Rough figures, taken from calculations and perturbed at random

We ran approximate HSE06 on the first-neighbour pair formed by substitutional As on the N site and the F_i defect in wurtzite GaN (remark: the host may rearrange around As_N–F_i(+1); As_N–F_i can rearrange into a lower defect) and found that its +1/-1 level relative to the VBM is 1.5 eV. We ran approximate HSE06 on the Nb_Hf-H_i complex in monoclinic HfO2 in P21/c and found that its E(+1/0) − E_VBM is 4.16 eV. We ran approximate HSE06 on Al at a Si site next to an extra, interstitial Li atom in α-quartz SiO2 (remark: some electrons of Al_Si–Li_i(-2) may be the host's own) and found that its transition level above valence band (0/-2) is 8.09 eV. We ran approximate HSE06 on substitutional Zn on the Si site adjacent to interstitial Si in silicon (remark: Zn_Si–Si_i(+2) has rearranged away from the named sites; Zn_Si–Si_i(+1) has rearranged away from the named sites) and found that its ε(+2/+1) referenced to the valence band edge is -0.07 eV.